Estimated by a model fitted to DFT

beta-Si3N4 in P63/m, first-neighbour pair formed by one Y atom in place of a host Si atom and the Sc-on-Si substitution / ML-predicted HSE06 / charge-conserving binding energy for Sc_Si(-1) + Y_Si(0) → Sc_Si–Y_Si(-1): 0.18 eV
monoclinic ZrO2 in P21/c, nearest-neighbor pair of S replacing an O atom and In in place of one Zr atom / estimated HSE06 (remark: shallow levels aren't counted) / +7/+5 ionization level above the VBM: 0.24 eV
HfZrO4 in Pc, nearest-neighbour pair of Ge substituting for Hf and a single O interstitial, an ordered alloy / ML-HSE06 (remark: shallow levels aren't counted) / 0/-2 thermodynamic level below the CBM: 3.26 eV
Si in Fd-3m, boron migration by the interstitial mechanism, diamond-cubic, charge +3 / ML-estimated r2SCAN / migration energy: 0.45 eV